Estimates from a network trained on simulations for known or invented materials (not calculations):

[ML-r2SCAN+rVV10 with HSE06 band edges] film of MoP(10-11) on B4C(010) (remark: this method failed a lab check): barrier height Φ_Bn = 2.28 eV
[ML-r2SCAN+rVV10] orthorhombic Mg2BiAu2F (Amm2, orthorhombic): K_0 = 73 GPa
[ML-r2SCAN meta-GGA] triclinic Gd4Ge3O12 (P-1, triclinic): shear modulus = 63 GPa
[ML-HSE06 hybrid DFT] tetragonal YbNi2B2C (I4/mmm, tetragonal): predicted E_g = 0.00 eV